Predictions of a model fitted to DFT for real and hypothetical materials

ML-r²SCAN shifted to the HSE06 gap run on magnesium zinc tungsten oxide Mg2ZnWO6 (space group R3) finished: direct contribution to the absorption coefficient at 589 nm = 0 per μm
ML-r²SCAN run on SrSmAsRuO6 (space group P21) (remark: 4f moments left out) finished: maximum local moment m_max = 1.0 μ_B
ML-r²SCAN run on scandium tungsten hydride Sc5W2H7 (space group P4/n) finished: compressional wave velocity = 5.6 km s⁻¹
ML-r²SCAN+rVV10 shifted to the HSE06 gap run on Cs2Au2SF12 (space group Immm) finished: long-wavelength birefringence = 0.26
ML-r²SCAN run on Mn-Rh-Pt compound Mn4Rh3Pt (space group I4/mmm) finished: ρ0λ along the best axis = 11 ×10⁻¹⁶ Ω m²
ML-r²SCAN run on Zr2Ti2Mo (space group R-3m) finished: T_Debye = 308 K
ML-r²SCAN+rVV10 shifted to the HSE06 gap run on rubidium calcium yttrium telluride Rb3CaY3Te7 (space group R3m) finished: predicted absorption onset energy minus bandgap = 0.90 eV
ML-r²SCAN run on magnesium platinum phosphide MgPt6P4 (space group P-6m2) finished: 13 component of the elastic stiffness tensor in Voigt notation = 149 GPa